# Values estimated by a neural network for real and hypothetical materials

Q: What does ML-DD-RSH-CAM give for Sb vacancy in TaRuSb in Ima2 (remark: further charges may be stable)?
A: The transition level above valence band (+1/0) is 0.6 eV.

Task: estimate the ML-DD-RSH-CAM result for interstitial Ge in Sr4Ge2SeO7 in Fd-3m (remark: further charges may be stable).
Answer: transition level above valence band (+1/0) 3.4 eV

Q: What does ML-r2SCAN with HSE06 band edges give for fluorine on the sulfur site (FS) in K3Al8Ni3Sn2S17 in Pmn21 (remark: further charges may be stable)?
A: The transition level above valence band (+1/0) is 1.0 eV.

Q: What does ML-r2SCAN with HSE06 band edges give for a vacant tin site (VSn) in Ba5Sn3Ge2As5P5 in P-1 (remark: further charges may be stable)?
A: The transition level above valence band (+1/0) is 0.3 eV.

Task: estimate the ML-hybrid DFT (HSE06) result for an interstitial hydrogen atom (H_i) in VOF3 (vanadium oxytrifluoride) in P21/c (remark: further charges may be stable).
Answer: transition level above valence band (+1/0) 3.3 eV

Task: estimate the ML-DD-RSH-CAM result for a vacant sulfur site (VS) in copper zinc gallium sulfide (CuZn10GaS12) in P3 (remark: further charges may be stable).
Answer: transition level above valence band (+1/0) 1.8 eV

Q: What does ML-DD-RSH-CAM give for arsenic on the sulfur site (AsS) in PdS (palladium sulfide) in P42/m (remark: further charges may be stable)?
A: The transition level above valence band (+1/0) is 0.5 eV.

Task: estimate the ML-hybrid DFT (HSE06) result for lanthanum on the barium site (LaBa) in BaF2 (barium fluoride) in Pnma (remark: further charges may be stable).
Answer: transition level above valence band (+1/0) 8.3 eV

Q: What does ML-hybrid DFT (HSE06) give for Sb on Sn's site in SnSe in Pnma (remark: further charges may be stable)?
A: The transition level above valence band (+1/0) is 1.0 eV.

Task: estimate the ML-hybrid DFT (HSE06) result for an oxygen interstitial (O_i) in MgGa2O4 (magnesium gallate) in Pna21 (remark: further charges may be stable).
Answer: transition level above valence band (+1/0) 1.2 eV

Q: What does ML-r2SCAN with HSE06 band edges give for At vacancy in Ac3O4At in P4/mmm (remark: further charges may be stable)?
A: The transition level above valence band (+1/0) is 3.0 eV.

Q: What does ML-hybrid DFT (HSE06) give for an interstitial lithium atom (Li_i) in BaTi2O5 (barium dititanate) in Pnma (remark: further charges may be stable)?
A: The transition level above valence band (+1/0) is 4.1 eV.

Task: estimate the ML-hybrid DFT (HSE06) result for interstitial H in Al7Ga3Os7O32 in P2/c (remark: further charges may be stable).
Answer: transition level above valence band (+1/0) 1.6 eV

Q: What does ML-hybrid DFT (HSE06) give for O vacancy in SrSnO3 in I4/m (remark: further charges may be stable)?
A: The transition level above valence band (+1/0) is 2.6 eV.

Task: estimate the ML-r2SCAN+rVV10 with HSE06 band edges result for chlorine on the selenium site (ClSe) in TeSe5 in C2 (remark: further charges may be stable).
Answer: transition level above valence band (+1/0) 0.6 eV

Task: estimate the ML-r2SCAN with HSE06 band edges result for fluorine on the oxygen site (FO) in barium indium oxide (BaIn2O4) in P21/m (remark: further charges may be stable).
Answer: transition level above valence band (+1/0) 3.7 eV